Surrogate-model predictions

fluorite-type CaF$_{2}$, diffusion of the $\mathrm{Nb_{Ca}}$-$\mathrm{V_{Ca}}$ complex, 1- charge state by ML-predicted HSE06 -> migration barrier 2.55 eV
α-quartz O$_{2}$Si in P3$_{2}$21, defect pair of a Sn atom occupying a Si lattice site and a vanadium interstitial defect by ML-estimated HSE06 -> binding energy for $\mathrm{Sn_{Si}}$ (q = 0) + $\mathrm{vanadium_{i}}$ (q = +1) → ($\mathrm{Sn_{Si}}$–$\mathrm{vanadium_{i}}$) (q = +1) (energy cost of separating the pair) 0.97 eV